The ML-estimated temperature of fusion of Cs<sub>1.51</sub>K<sub>0.49</sub> at room temperature is 310 K.
Worth remembering: CLiNTe has an ML-estimated T_m of 660 K.
Zn<sub>3</sub>Bi<sub>2</sub> has a room-temperature ML-estimated melting point of 751 K.
In the case of Cs<sub>3</sub>As<sub>2</sub>F<sub>13</sub>, the room-temperature ML-estimated melting point is 422 kelvins.